Estimated by a model fitted to DFT

Within estimated r²SCAN+rVV10, monoclinic Ta2Te3(20-1) with a full-Heusler Co2FeAl(111) overlayer is found to have a W_sep of 1.4 J m-2.

Within estimated r²SCAN+rVV10, rhombohedral AlF3(0001) with a hexagonal WN(0001) overlayer (remark: this method failed a lab check: work of separation) is found to have a W_sep of 1.2 J m-2.

Within estimated r²SCAN+rVV10, tetragonal Ba2CaWO6(101) with a cubic CsCl(110) overlayer is found to have a W_sep of 0.7 J m-2.

tetragonal Ti4O5(001) with a hexagonal PtSn(10-11) overlayer was studied in estimated r²SCAN+rVV10, where its W_sep equals 2.2 J m-2.

Within estimated r²SCAN+rVV10, rhombohedral MoS2(0001) with a tetragonal Zr3Si(100) overlayer (remark: this method failed a lab check: work of separation) is found to have a W_sep of 1.7 J m-2.

cubic NaF(100) with a monoclinic NbSe3(001) overlayer was studied in estimated r²SCAN+rVV10 (remark: this method failed a lab check: work of separation), where its W_sep equals 0.3 J m-2.

cubic ZnTe(100) with a cubic CdS(110) overlayer was studied in estimated r²SCAN+rVV10, where its W_sep equals 0.6 J m-2.

Sc(0001) deposited on SrO(001) was studied in estimated r²SCAN+rVV10 (remark: this method failed a lab check: a work of adhesion's change between two substrates), where its W_sep equals 1.2 J m-2.

Within estimated r²SCAN+rVV10, face-centered cubic Al(100) with a cubic LaSn3(110) overlayer is found to have a W_sep of 1.3 J m-2.

Within estimated r²SCAN+rVV10, orthorhombic FeP2(010) with a CrSi2-type NbGe2(10-10) overlayer (remark: this method failed a lab check: work of separation) is found to have a W_sep of 2.7 J m-2.

Within estimated r²SCAN+rVV10, Rh(111) deposited on Mo2B(101) (remark: this method has passed no lab check, and failed one on pairs that react) is found to have a W_sep of 5.1 J m-2.

Ca(001) deposited on MoB(110) was studied in estimated r²SCAN+rVV10 (remark: this method has passed no lab check, and failed one on pairs that react), where its W_sep equals 2.3 J m-2.

Within estimated r²SCAN+rVV10, orthorhombic CuSbS2(001) with a CsCl-type TiRe(110) overlayer (remark: this method failed a lab check: work of separation) is found to have a W_sep of 3.1 J m-2.

F-43m ZnSe(111)B on R-3m KHoS2(0001) was studied in estimated r²SCAN+rVV10, where its W_sep equals 0.8 J m-2.

L12 ScRh3(100) with a cubic TaN(100) overlayer was studied in estimated r²SCAN+rVV10, where its W_sep equals 4.2 J m-2.

Within estimated r²SCAN+rVV10, P6/mmm VB2(10-12) on Pnma SrHfO3(010) (remark: this method failed a lab check: work of separation) is found to have a W_sep of 2.6 J m-2.

Within estimated r²SCAN+rVV10, tetragonal ZnSnAs2(100) with an orthorhombic SiSe2(110) overlayer is found to have a W_sep of 0.2 J m-2.

Within estimated r²SCAN+rVV10, tetragonal LuPO4(110) with a hexagonal WB2(10-12) overlayer (remark: this method failed a lab check: work of separation) is found to have a W_sep of 0.9 J m-2.

hexagonal CuS(0001) with a rhombohedral Bi4Se3(0001) overlayer was studied in estimated r²SCAN+rVV10, where its W_sep equals 0.7 J m-2.

Cd(0001) deposited on NbN(001) was studied in estimated r²SCAN+rVV10 (remark: this method has passed no lab check, and failed one on pairs that react), where its W_sep equals 1.1 J m-2.

Ag(111) on In2O3(11−20) (corundum structure) was studied in estimated r²SCAN+rVV10 (remark: this method failed a lab check: a work of adhesion's change between two substrates), where its W_sep equals 1.1 J m-2.

Within estimated r²SCAN+rVV10, orthorhombic TiGe2(111) with a cubic V3Sb(100) overlayer is found to have a W_sep of 3.3 J m-2.

Pbam Ru5Si3(010) on Fm-3m PbS(100) was studied in estimated r²SCAN+rVV10 (remark: this method failed a lab check: work of separation), where its W_sep equals 1.7 J m-2.

Within estimated r²SCAN+rVV10, tetragonal NbTe4(100) with a cubic V3Ge(100) overlayer is found to have a W_sep of 2.3 J m-2.

P-3m1 CaMg2As2(10-11) on P4/nmm PbClF(001) was studied in estimated r²SCAN+rVV10, where its W_sep equals 0.4 J m-2.

P63/mmc Lu(0001) on Pnma GeS(100) was studied in estimated r²SCAN+rVV10 (remark: this method failed a lab check: work of separation), where its W_sep equals 2.3 J m-2.

Within estimated r²SCAN+rVV10, pyrochlore Bi2Ru2O7(110) with a L12 ThRh3(110) overlayer is found to have a W_sep of 3.7 J m-2.

Co(0001) on BeO(10−10) (wurtzite structure) was studied in estimated r²SCAN+rVV10 (remark: this method failed a lab check: a work of adhesion's change between two substrates), where its W_sep equals 0.9 J m-2.

Within estimated r²SCAN+rVV10, cubic AcH2(110) with a face-centered cubic Al(111) overlayer is found to have a W_sep of 1.1 J m-2.

Within estimated r²SCAN+rVV10, Ibam Ti6Ge5(011) on Fm-3m Cu(111) is found to have a W_sep of 2.9 J m-2.

R-3m RbLaO2(0001) on P21/c Ba2Bi2O5(011) was studied in estimated r²SCAN+rVV10, where its W_sep equals 0.3 J m-2.

Within estimated r²SCAN+rVV10, face-centered cubic Rh(110) with a cubic HfN(100) overlayer is found to have a W_sep of 3.7 J m-2.